Properties predicted by machine learning for materials that may not exist (not first-principles results).

MoP2F [C2/c] / ML-r2SCAN+U / density 4.43 g/cm³